Task: estimate the ML-DFT-HSE06 result for amorphous As74Sc26 oxide (remark: a learned potential made the glass).
Answer: predicted band gap (tail states included) 4.68 eV

Task: estimate the ML-DFT-HSE06 result for Sr7MgTeO7 in P4/nmm.
Answer: predicted E_gap 2.85 eV

Task: estimate the ML-r2SCAN+rVV10 result for P6/mmm AlB₂(0001) deposited on I4/mmm Pt₂Si(112), lattice match 4 (remark: this method failed a lab check).
Answer: ideal work of separation 2.99 J m⁻²

Q: What does ML-r2SCAN+rVV10 give for AlNi3Te6Au3 in P-31m?
A: The bulk modulus B is 71 GPa.

Q: What does ML-DFT-r2SCAN give for IrGa deposited on InAlAs₂(001)?
A: The interfacial energy σ is 0.69 J m⁻².

Q: What does ML-DFT-r2SCAN give for RaYb₂F₈ in C2/m?
A: The modulus of elasticity in shear is 40.6 GPa.

Q: What does ML-r2SCAN+rVV10 give for monolayer WS2 on TaC(100)?
A: The ideal work of separation (unrelaxed) is 0.65 J m⁻².

Q: What does ML-DFT-r2SCAN give for the (0001) face of Zn₄GeSiS₄ in R3m?
A: The surface energy per unit area is 0.74 J m⁻².